Values estimated by a neural network for materials that may not exist (not calculations):

ML-r²SCAN gives BaZr3C2 [P4332, cubic] an E_f of -0.43 eV atom⁻¹.

ML-r2SCANh predicts that Tl2SiTe4 [Pnma] has a static k value of 27.6.